Estimated by a model fitted to DFT

{"compound": "monoclinic HfO2", "space_group": "P21/c", "system": "F on O's site next to Re on Hf's site", "method": "ML-HSE", "binding energy (positive if they attract) (F_O(0) + Re_Hf(-2) → F_O–Re_Hf(-2)) [eV]": 0.88}